Surrogate-model predictions for materials that may not exist.

We ran ML-DFT-r2SCAN on Rb₇PbBi₂B₁₅O₃₀ in R32, No. 155 and found that its effective mass of electrons is 1.51 m0.